Surrogate-model predictions

At the ML-estimated HSE06 level, Mn in interstitial configuration with charge +2 in HfO2 (polar orthorhombic) shows an activation energy for migration of 2.89 eV.
At the ML-estimated HSE06 level, Ca on Ga's site next to La on Ga's site in wurtzite GaN (P63mc) shows a binding energy, neutral complex from neutral partners of 0.22 eV.